Machine-learning estimates, not calculations

A defect pair of an interstitial F atom and an As substitutional on O in monoclinic hafnium oxide (No. 14) was studied in ML-predicted HSE06 (remark: shallow levels aren't counted), where its transition level below conduction band (+2/+1) equals 3.29 eV.